Surrogate-model predictions

ML-predicted r2SCAN+rVV10 predicts that P-3m1 Ti2O(0001) on R-3c Fe2O3(0001) (remark: this method failed a lab check: work of separation) has an ideal work of separation of 3.85 J/m².